Output of a DFT surrogate for possibly hypothetical materials:

rhombohedral BO3Sc [#167], Be incorporated on the B sublattice by ML-DD-RSH-CAM (remark: further charges may be stable) => transition level above valence band (0/-1) 2.35 eV
triclinic C15H10ClNO4S [#2], Al incorporated on the C sublattice by ML-r2SCAN with HSE06 band edges (remark: further charges may be stable) => transition level above valence band (0/-1) 2.49 eV
cubic RuSbTa [#216], C incorporated on the Sb sublattice by ML-r2SCAN with HSE06 band edges (remark: further charges may be stable) => transition level above valence band (0/-1) 0.53 eV
monoclinic MgO6RhSr2 [#10], Li incorporated on the Mg sublattice by ML-r2SCAN with HSE06 band edges (remark: further charges may be stable) => transition level above valence band (0/-1) 0.34 eV